Estimates for ideal, clean interfaces

According to surrogate r²SCAN+rVV10, an YGe (001)/SnSe (010) (Cmcm) stack (remark: this method failed a lab check: work of separation) has an interface separation energy of 0.91 J m⁻².

According to surrogate r²SCAN+rVV10, a CrB4 (100)/AgScSe2 (10-10) stack (remark: this method failed a lab check: work of separation) has an interface separation energy of 2.35 J m⁻².

At the surrogate r²SCAN+rVV10 level, I4/mmm NbGa3(112) on R3m NiS(11-20) shows an interface separation energy of 1.97 J m⁻².

At the surrogate r²SCAN+rVV10 level, a Pt (100)/BaMg2As2 (0001) stack (remark: this method failed a lab check: work of separation) shows an interface separation energy of 2.65 J m⁻².